ML-DFT-HSE06 gives tetragonal LiMg2YTe4 (I-4) a magnetic moment of 0.000 μB per atom.